Machine-learning estimates, not calculations

Formula & Symmetry & System & Functional & Remark & Result \\
\hline
4H-SiC & - & S at the C position next to K at the C position & ML-HSE06 & shallow levels aren't counted & transition level above valence band (0/-1) 1.82 eV \\
beta-Si3N4 & - & P at the N position next to Hf at the Si position & ML-predicted HSE06 & shallow levels aren't counted & transition level below conduction band (0/-1) 1.51 eV \\
α-Al2O3 & - & Sn at the Al position next to La at the Al position & ML-HSE06 & - & binding energy (positive if they attract) (between neutral defects) 0.18 eV \\
HfZrO4 & Pc, monoclinic & Se at the O position next to Al at the Zr position, an ordered alloy & estimated HSE06 & shallow levels aren't counted & transition level above valence band (+3/+1) 1.69 eV \\
zinc-blende ZnSe & F-43m & Be on Zn's site next to interstitial Cu & ML-HSE06 & shallow levels aren't counted & transition level above valence band (+1/-1) 2.3 eV \\
GaAs & - & O interstitial next to Sn at the Ga position & ML-estimated HSE06 & - & binding energy (positive if they attract) (between neutral defects) 0 eV \\
CdTe & - & Ni interstitial next to Al at the Cd position & ML-HSE06 & - & binding energy (positive if they attract) (Al_Cd(+1) + Ni_i(0) → Al_Cd–Ni_i(+1)) 0.11 eV \\
tetragonal GeO2 & - & Nb at the Ge position next to As at the Ge position & estimated HSE06 & - & binding energy (positive if they attract) (As_Ge(+1) + Nb_Ge(+1) → As_Ge–Nb_Ge(+2)) -0.23 eV \\
diamond cubic Si & Fd-3m & Ag on Si's site next to interstitial Co & ML-estimated HSE06 & - & binding energy (positive if they attract) (Ag_Si(-1) + Co_i(0) → Ag_Si–Co_i(-1)) 1.39 eV \\
polar orthorhombic HfO2 & Pca21, orthorhombic & Y at the Hf position next to W at the Hf position & ML-predicted HSE06 & shallow levels aren't counted & transition level above valence band (-4/-5) 5.52 eV \\
AlN & - & vacant N site next to La at the Al position & surrogate HSE06 & - & binding energy (positive if they attract) (La_Al(0) + v_N(-2) → La_Al–v_N(-2)) 2.22 eV \\
quartz (SiO2) & P3221, trigonal & N at the O position next to Fe at the Si position & ML-predicted HSE06 & - & binding energy (positive if they attract) (Fe_Si(-1) + N_O(-1) → Fe_Si–N_O(-2)) -1.48 eV \\
InGaZnO4 & P2/m, monoclinic & vacant In site next to Ba at the Zn position, an ordered alloy & ML-estimated HSE06 & - & binding energy (positive if they attract) (Ba_Zn(0) + v_In(-2) → Ba_Zn–v_In(-2)) 0.9 eV \\
tetragonal SrTiO3 & - & Y at the Sr position next to Ag at the Sr position & surrogate HSE06 & shallow levels aren't counted & transition level below conduction band (+2/+1) 2.96 eV \\
GaN & - & Zr interstitial migration, +2 charge state & ML-HSE06 & - & migration barrier 1.69 eV \\
ZnO & - & Li interstitial next to the Fe interstitial & surrogate HSE06 & shallow levels aren't counted & transition level above valence band (+3/+2) 0.88 eV \\